Estimated by a model fitted to DFT

orthorhombic KNbO3(100) with a C49 ZrSi2(010) overlayer | ML-predicted r²SCAN+rVV10 (remark: this method failed a lab check: work of separation) | work of separation 0.7 J/m²